We used a machine-learned model to estimate what the named method would give for every value below; these are not calculations or measurements. Some random noise has been added.

As for Ru at a site normally held by Ge and a single H atom replacing Ge on neighbouring sites in SiGe, ordered as zinc blende (the real alloy is random), the binding energy (separated minus paired, all defects neutral) with estimated HSE06 comes out at 0.8 eV.
The estimated r2SCAN value of the segregation energy (energy change on moving the dopant from inside the semiconductor to its most stable interface site) for the N interstitial in the interfacial region of Lu3Si5/Ge(001) (remark: an idealized interface) is -3.0 eV.
The entry for Pt at an interstitial site held at the vacancy-centred Zn4V cluster in Ge (Fd-3m) records the estimated HSE06 neutral-interstitial binding energy as 2.28 eV.
We consider the Ag(001)/Ta-ended 211 MAX-type Ta2AlC(0001) stack with 10.2 atoms of B per square nanometre between the layers (remark: not checked against measurements), for which the estimated r2SCAN interfacial work of separation is 2.2 J/m2.
In this work, the bulk-to-interface segregation energy for substitutional Zn at the junction of Be (hcp) and SiGe(001) (remark: an idealized interface) at the estimated r2SCAN level is -0.8 eV.
